Formula	Space group	Case	Theory	Remark	Result
β-In0.25Al0.75GaO3/β-Al1.25In0.25Ga0.5O3 heterojunction on β-Al0.25Ga1.75O3(010)	-	-	an ML model of a dielectric-dependent hybrid + SOC	this method failed a lab check	conduction band offset Ec(second layer) − Ec(first layer) 0.24 eV
trigonal Sc9VMo15	P-31m, No. 162	-	ML-DFT (r2SCAN)	without LO-TO splitting	maximum zone-center phonon frequency (no LO-TO splitting) 304 cm⁻¹
Nb21S8(110) on an α-W(111) substrate	-	-	ML-r2SCAN+rVV10	this method failed a lab check	ideal work of separation (W_sep) 5.34 J/m^2
Pd on AlN(000-1)	-	-	ML-DFT (r2SCAN)	-	areal energy density of the interface 1.53 J/m^2
C54-type TiSi2(111) covered by Mo(110)	-	-	ML-r2SCAN+rVV10	this method failed a lab check	separation work 4.18 J/m^2
film of MgO(100) on cubic PbTiO3(100)	-	-	ML-r2SCAN+rVV10 with HSE06 band edges	-	valence band offset Ev(film) − Ev(substrate) -0.61 eV
triclinic Ti6Ag6Se9O40	P1, No. 1	-	ML-r2SCAN+U+rVV10	-	estimated band gap Eg 2.00 eV
CoMn2AuO6	C2/m	-	ML-r2SCAN+U+rVV10	-	formation energy per atom -1.37 eV atom⁻¹
Si0.81La0.15Al0.04Ox glass	-	-	ML-r2SCAN+rVV10	a learned potential made the glass	density (d) 2.95 g/cm³
LaSc0.5Al0.5O3/PbTiO3 heterojunction on Ba0.5Pb0.5SnO3(001)	-	-	an ML model of a dielectric-dependent hybrid + SOC	this method failed a lab check	conduction band offset Ec(second layer) − Ec(first layer) -2.74 eV
tetragonal Ag2LaGaP4	I-4, No. 82	Ga-on-La antisite, in the growth regime where the defect forms most readily	ML-r2SCAN with HSE06 band edges	further charges may be stable	formation energy ΔEf with the Fermi level at the center of the bandgap 1.65 eV
orthorhombic Nb6In4O15F15	Pmmm, No. 47	-	ML-r2SCAN+rVV10	-	shear modulus of elasticity 43.2 GPa